ML-r²SCAN+rVV10 gives melt-quenched amorphous Si0.59Al0.22B0.19OxNy (N/(N+O) = 0.15) (remark: a learned potential made the glass) a formation energy relative to the pure elements of -2.59 eV/atom. ML-r²SCAN+rVV10 predicts that amorphous Si58K25Mg17 oxide (remark: a learned potential made the glass) has a formation energy relative to the pure elements of -2.89 eV/atom. ML-r²SCAN+rVV10 gives amorphous Si71Zn21Ge8 oxide (remark: a learned potential made the glass) a formation energy relative to the pure elements of -2.63 eV/atom. ML-r²SCAN+rVV10 predicts that melt-quenched amorphous Ge28Sb18Se25Te29 (remark: a learned potential made the glass) has a formation energy relative to the pure elements of -0.04 eV/atom. ML-r²SCAN predicts that a-Co0.75Al0.25 (remark: a learned potential made the glass) has a formation energy relative to the pure elements of -0.08 eV/atom. ML-r²SCAN+rVV10 predicts that melt-quenched amorphous Zn0.68Si0.32OxNy (N/(N+O) = 0.4) (remark: a learned potential made the glass) has a formation energy relative to the pure elements of -1.49 eV/atom. ML-r²SCAN+rVV10 gives amorphous Hf57La21Lu22 oxynitride with 31% N (remark: a learned potential made the glass) a formation energy relative to the pure elements of -3.09 eV/atom. ML-r²SCAN predicts that a-Co24Fe47Ga17Ta12 (remark: a learned potential made the glass) has a formation energy relative to the pure elements of 0.03 eV/atom. ML-r²SCAN predicts that a-Al19W34Zn47 (remark: a learned potential made the glass) has a formation energy relative to the pure elements of 0.22 eV/atom. ML-r²SCAN+rVV10 predicts that melt-quenched amorphous As8In19Se53Si20 (remark: a learned potential made the glass) has a formation energy relative to the pure elements of -0.39 eV/atom. ML-r²SCAN+rVV10 gives amorphous Hf69Co13Zr10Sr8 oxide (remark: a learned potential made the glass) a formation energy relative to the pure elements of -3.53 eV/atom. ML-r²SCAN+rVV10 predicts that melt-quenched amorphous As38Ge8Sb6Te48 (remark: a learned potential made the glass) has a formation energy relative to the pure elements of 0.09 eV/atom.